Estimated by a model fitted to DFT

| compound | symmetry | system | method | result |
|---|---|---|---|---|
| zinc-blende GaP | - | +1 state of interstitial S atoms | surrogate r2SCAN | kinetic barrier to long-range diffusion 1.18 eV |
| BAs | - | vacancy-assisted Zr on B sites (with V_B) in charge state +1, zinc-blende | surrogate HSE06 | kinetic barrier to long-range diffusion 4.16 eV |
| LaAlO3 | R-3c | H_i [-1], rhombohedral | ML-predicted HSE06 | activation energy for migration 0.92 eV |
| NiSi | - | Co_Si–V_Si complex, orthorhombic | ML-predicted r2SCAN | energy barrier for diffusion (excluding formation) 1.75 eV |
| rock-salt TiN | Fm3̄m | N-vacancy-assisted migration of N-site vanadium | surrogate r2SCAN | migration barrier 3.53 eV |
| AlAs | F$\bar{4}$3m | interstitial vanadium diffusion, zinc-blende, q=0 | estimated DFT (r2SCAN) | migration barrier 1.49 eV |
| WSe2 | - | interstitial Hf atoms carrying total charge +1, bulk 2H | surrogate r2SCAN | kinetic barrier to long-range diffusion 1.79 eV |
| Si2N2O | Cmc21 | Mo migration by the interstitial mechanism, orthorhombic, charge 0 | ML-r2SCAN | migration enthalpy 0.72 eV |